a-Sb–Se (14 at.% Sb and 86 at.% Se) by ML-r2SCAN+D3 (remark: a learned potential made the glass) → ΔE_form 0.03 eV per atom
a-Ge–Sb–Te (33 at.% Ge, 11 at.% Sb and 56 at.% Te) by ML-r2SCAN+D3 (remark: a learned potential made the glass) → ΔE_form 0.03 eV per atom
a-Al-Si-O-N (cation ratio Al:Si = 59:41, N/(N+O) = 0.38) by ML-r²SCAN (remark: a learned potential made the glass) → ΔE_form -2.26 eV per atom
amorphous Sb35As15S50 by ML-r2SCAN+D3 (remark: a learned potential made the glass) → ΔE_form -0.14 eV per atom